Machine-learning estimates for known or invented materials (not first-principles results).

When amorphous In82W9Mg9 oxide is calculated with ML-r²SCAN+rVV10 (remark: a learned potential made the glass), the Young's modulus is 102 GPa.